Wherever a method is named below, the value is a machine-learned estimate of what it would give, not a calculation or measurement. Some random noise has been added.

Next is a defect pair in crystalline InGaZnO4, with Ga and Zn ordered in rows with a single Zn vacancy next to interstitial Zr, where ML-estimated HSE06 puts the pair binding strength (energy by which the neutral pair lies below its separate neutral constituents) at 8.6 eV.
ML-estimated HSE06 | the defect in Ge (Fd-3m) made by adding a single Ti interstitial to a complex of one vacancy and one N on adjoining lattice sites | interstitial binding energy (relative to the existing neutral cluster and a distant neutral interstitial, positive if bound) | 4.5 eV
The ML-estimated r2SCAN prediction for the interfacial dopant segregation energy of substitutional P on the Ge site at the Ge(110) face beneath a layer of Ru2Si (remark: an idealized interface) is about -1.6 eV.
The entry for a single Mn interstitial immediately neighbouring the W_i defect in SiGe, ordered as zinc blende (the real alloy is random) records the ML-estimated HSE06 pair binding energy (neutral charge states, negative if unbound) as 0.5 eV.
In the case of an extra S atom between lattice sites with a single P atom replacing O as its nearest neighbour in TiO2 (P42/mnm), the neutral-pair binding energy from ML-estimated HSE06 is 2.1 eV.
ML-estimated HSE06 pair binding energy (neutral charge states, negative if unbound) for Ga substituting for Si and Ni at a site normally held by Si on neighbouring sites in SiGe (F-43m): 0.4 eV.
For interstitial Pt as a nearest neighbour of the Pt-on-Si substitution in SiGe (remark: all defects neutral), we find the ML-estimated HSE06 defect-defect binding energy to be about 1.23 eV.
We consider ScB2 (relaxed from COD 1510831) on Ge(001) with an interstitial Ta atom at the interface (remark: an idealized interface), for which the ML-estimated r2SCAN bulk-to-interface transfer energy (dopant energy at the best interface site minus that in the semiconductor) is -2.2 eV.
ML-estimated r2SCAN+rVV10 predicts the relaxed adhesion energy (work per area to split the interface, minimized over which surface keeps the impurity) for the Ni(001)/delafossite-type PtCoO2(01-12) junction incorporating an amount of H equivalent to 0.41 ML (remark: this method has passed no lab check, and failed one on pairs that react) to be 2.4 J/m2.
Turning to the CoSi (FeSi type)/SiGe(001) interface with an interstitial Ru atom (remark: an idealized interface), the ML-estimated r2SCAN interface segregation energy (lowest-energy interface site minus semiconductor bulk site) amounts to -3.1 eV.
Our ML-estimated HSE06 estimate of the pair binding strength (energy by which the neutral pair lies below its separate neutral constituents) for the 1NN complex of the In_Si substitutional defect with Mo on a host lattice site in Si is about 0.5 eV.
With exchange and correlation described by ML-estimated r2SCAN+rVV10, the separation energy per unit area (after relaxation, impurity kept on the side that minimizes the energy) for the Pd(111)/SrSnO3(001) (orthorhombic perovskite structure) junction incorporating N at a dose of 9.8e14 cm^-2 (remark: this method failed a lab check: a work of adhesion's change between two substrates) is 0.2 J/m2.
Question: For a defect pair in InGaAs2 with Ca on the In sublattice next to the As monovacancy, what is the binding energy (separated minus paired, all defects neutral) in ML-estimated HSE06? Answer: 1.62 eV.
Here the energy of segregation (dopant at the optimal interface site minus dopant in the semiconductor) for the PdGe (MnP type)/Si(111) interface with an interstitial Fe atom (remark: an idealized interface) is given by ML-estimated r2SCAN as -1.7 eV.
Property: energy of segregation (dopant at the optimal interface site minus dopant in the semiconductor); system: a single N atom replacing Si at the boundary between Si(001) and a film of ScRh3 (remark: an idealized interface); ML-estimated r2SCAN value: about -2.2 eV.
Method: ML-estimated HSE06; property: association energy (energy released on pairing, with all species neutral); structure: a single Li interstitial and a single Ca atom replacing Ga on neighbouring sites in In0.5Ga0.5As, with In and Ga in alternate (001) planes (the real alloy is mostly random); value: about 1.32 eV.
